Estimates, from a fitted model

Columns: ML-estimated Debye temperature [K]; ML-estimated formation enthalpy [eV/atom]; ML-estimated thermal conductivity [W/(m K)]
Pr2Re3Sn5 is 246 -0.35 5.1
Sr2Mn4SiBi4As2 is 190 -0.47 1.29
In0.5Si3Pd0.5 is 378 -0.12 13.4
Fe2.336Nd0.584Ge1.02S2 is 366 -0.76 2.38
TbSiRh is 331 -1.06 12.4
Ta0.91Mo0.09C2 is 644 -0.34 24.9
CaSm4Mg3Ru4O18 is 474 -2.62 2.92
NiSnSb is 267 -0.25 32.3
LaRhSi2 (Cmcm) is 346 -0.94 19.9
KSrTe is 181 -1.27 1.11
Sm3Ir6Ga2 is 242 -0.70 8.9
CoNi2Te2 is 220 -0.20 13.0
Cd2SbSi2As3 is 260 -0.15 2.84
Ba3Nb2Cr2Si3O17 is 443 -3.06 1.74
Gd2Ni is 186 -0.26 6.0
B4Bi8Re2 is 156 0.15 6.5
Lu0.3Sc0.7TiGe is 362 -0.79 10.9
CsPCS is 134 -0.39 1.33
NbMgS2 is 450 -1.34 5.6
Nb5AlPb2 is 284 -0.14 10.0
Mn2Os2F7 is 288 -1.99 3.03
Hf3Ga is 262 -0.35 11.9
Cu9Dy2Mg3P7 is 344 -0.62 5.2
In5Pd is 186 -0.26 33.6
BaP2Pt2 is 249 -0.93 13.6
PV3 is 546 -0.70 9.5
GaSe2 is 208 -0.61 2.09
BaNbP is 249 -0.90 3.44
KLiO is 400 -1.64 3.04
Zr0.95Sc0.05O1.9174 is 583 -3.81 5.1
RuSn2Ce (P4/nmm) is 223 -0.63 4.04
AuCuSn is 214 -0.11 42.7